Machine-learning estimates, not calculations

When P63/mmc Tm(0001) on Fd-3m LaPt2(111) is calculated with ML-predicted r²SCAN+rVV10, the ideal work of separation (W_sep) is 3.07 J m⁻².
We ran ML-predicted r²SCAN+rVV10 on P6/mmm LaGa2(10-12) on Pm-3m VTc(100) and found that its ideal work of separation (W_sep) is 3.57 J m⁻².
We ran ML-predicted r²SCAN+rVV10 on Cmcm YGe3(010) on P-3m1 CaCd2As2(10-11) (remark: this method failed a lab check: work of separation) and found that its ideal work of separation (W_sep) is 1.13 J m⁻².
When P-6m2 TaN(10-11) on Fd-3m MgSc2S4(110) is calculated with ML-predicted r²SCAN+rVV10 (remark: this method failed a lab check: work of separation), the ideal work of separation (W_sep) is 1.86 J m⁻².